Rough figures, taken from calculations and perturbed at random

monoclinic HfO2 (space group P21/c), S on O's site next to Si on Hf's site; approximate HSE06 hybrid DFT (remark: a level of S_O–Si_Hf may be missing); binding energy (positive if they attract) (S_O(0) + Si_Hf(0) → S_O–Si_Hf(0)): 2.05 eV
3C-silicon carbide, complex of a carbon monovacancy and nitrogen incorporated on the carbon sublattice; approximate HSE06 hybrid DFT; binding energy (positive if they attract) (N_C(+1) + v_C(0) → N_C–v_C(+1)): 0.38 eV